formula	symmetry	theory	surface energy [J/m²]
Ir₆Fe₇Sb₇ (213̄1)	#146	ML-r2SCAN meta-GGA	1.20